an ML model of the study of adsorption in HSE06 (starting from r2SCAN's structures) predicts that RhAsP(100) surface (space group P2_1/c, monoclinic) has an adsorption energy E_ads of H2O calculated with the HSE06 hybrid functional of -0.50 eV.

ML-BEEF-vdW, on RPBE's structures predicts that the (10-12) surface of La2Ti4O11 (space group P31c) has an adsorption energy ΔE_H calculated with the BEEF-vdW functional of 0.28 eV.

ML-RPBE gives Pr2Pt2Pd(010) surface (space group Cmmm, orthorhombic) a DFT (RPBE) adsorption energy for H* of -0.38 eV.

ML-RPBE predicts that the (100) surface of U4Co4GaAl (space group P4/m) has an E_ads of OH (RPBE) of -1.36 eV.